Within ML-r2SCAN+rVV10 with HSE06 band edges, a Ge vacancy in Mg7GeAsP5 [No. 8] (at the defect's most favorable μ limit) (remark: further charges may be stable) is found to have a ΔHf (EF = E_VBM + Eg/2) of 2.02 eV.
Within ML-r2SCAN with HSE06 band edges, N replacing S in CuGaS2 [No. 122] (remark: further charges may be stable) is found to have a (1-/0) CTL above the VBM of 0.52 eV.
Within ML-DFT-r2SCAN, Y7PdPt6Rh2 [F-43m] is found to have a predicted VBM–CBM gap of 0.00 eV.
Within ML-DFT-r2SCAN, amorphous Si45Ta30B25 at 2.502 g/cm³ (remark: a learned potential made the glass) is found to have a static relative permittivity εr of 19.5.
Within ML-r2SCAN+rVV10, amorphous La65Zr15Hf10Ti10 oxide (remark: a learned potential made the glass) is found to have a formation energy per atom (E_form) of -3.71 eV atom⁻¹.
Within ML-DFT-r2SCAN, Zn6PdRu4Rh7 [No. 12] is found to have an E_f of -0.17 eV atom⁻¹.
Within ML-DFT-r2SCAN, Cu8HfSi3S12 [No. 1] is found to have an electron effective mass of 1.27 mₑ.
The (001) surface of Mg3BiSbP [C2/m] (from the bulk band edges) was studied in ML-r2SCAN+rVV10, where its ionisation energy equals 4.46 eV.
NaAl2O4H [No. 13] was studied in ML-DFT-r2SCAN, where its E_f equals -2.66 eV atom⁻¹.
Within ML-DFT-PBEsol, a (331) slab of Zr3Mg3N [No. 227] is found to have a surface energy γ of 1.54 J/m^2.
Within ML-DFT-r2SCAN, 3C-SiC(110) with a NiSb overlayer is found to have an interfacial energy per unit area (γ_int) of 2.17 J/m^2.
Within ML-r2SCAN+rVV10, monolayer arsenene on Pd(100) is found to have a work per unit area to rigidly separate the interface of 2.19 J/m^2.
Within ML-r2SCAN+rVV10, amorphous Sc47Se27S26 (remark: a learned potential made the glass) is found to have a Young's modulus of elasticity of 71 GPa.
CrAs3O9 [No. 9] was studied in ML-r2SCAN+U, where its E_f equals -1.51 eV atom⁻¹.
A (001) slab of Zr4Cu13Au3 [No. 25] was studied in ML-DFT-r2SCAN, where its surface energy γ equals 1.63 J/m^2.
Within ML-r2SCAN+rVV10 with HSE06 band edges, a PdTe2 contact to 1L-BiOBr (remark: this method failed a lab check) is found to have an electron injection barrier of -0.07 eV.
the interface of In0.5Ga0.5Sb with Hg0.4375Mg0.5625Se grown on InSb(001) was studied in ML-HSE06+SOC (remark: this method failed a lab check), where its Ec(second layer) - Ec(first layer) equals -0.17 eV.
AcLiS2 [No. 15] was studied in ML-DFT-r2SCAN, where its predicted VBM–CBM gap equals 2.83 eV.
A (001) slab of MgFeVMo3O14 [No. 1] was studied in ML-r2SCAN+U+rVV10, where its ionisation energy equals 8.51 eV.
Within ML-r2SCAN+rVV10, amorphous La53Ti33Zr14 oxide (remark: a learned potential made the glass) is found to have a density ρ of 5.52 g/cm3.
BaPd3Pt9 [No. 12] was studied in ML-DFT-r2SCAN, where its predicted VBM–CBM gap equals 0.00 eV.
Within an ML model of a learned potential, amorphous Si73Mg27 oxide is found to have a density ρ of 2.36 g/cm3.
rhombohedral Ge4As2Te7(0001)/tetragonal CuInS2(101) was studied in ML-r2SCAN+rVV10 with HSE06 band edges, where its Ev(film) - Ev(substrate) equals 0.82 eV.
Within ML-DFT-r2SCAN, LaPt2Au5 [No. 71] is found to have an ωp of 4.30 eV.
the interface of AlAs with In0.5625Ga0.4375As grown on GaAs(110) was studied in ML-HSE06+SOC (remark: this method failed a lab check), where its Ec(second layer) - Ec(first layer) equals -0.44 eV.
Within ML-DFT-HSE06, a (110) slab of BaAlO(BO3) [No. 66] (from the bulk band edges) is found to have an ionisation energy of 7.05 eV.
Within ML-r2SCAN+rVV10, a film of rhombohedral KYS2(10-14) on anti-Ruddlesden-Popper Ca4P2O(001) (remark: this method failed a lab check) is found to have a work of separation of 0.81 J/m^2.
Within ML-DFT-r2SCAN, Sc2ZnB2O7 [Pba2] (remark: without LO-TO splitting) is found to have a highest phonon wavenumber at q = 0 (without LO–TO splitting) of 1274 cm-1.
Within ML-r2SCAN with HSE06 band edges, a F vacancy in Er3OS2F3 [No. 9] (remark: further charges may be stable; 4f levels left out) is found to have a (0/1+) CTL above the VBM of 3.05 eV.
a film of cubic LaSb(100) on orthorhombic FeP2(101) was studied in ML-r2SCAN+rVV10 (remark: this method failed a lab check), where its work of separation equals 1.70 J/m^2.
Within ML-r2SCAN+rVV10, Fe3Mo3Se2O2 [Pnma] is found to have a shear modulus of elasticity of 36.4 GPa.
Within ML-DFT-r2SCAN, a (10-1) slab of Tl2UGeSe4 [No. 10] is found to have an ionisation energy of 4.41 eV.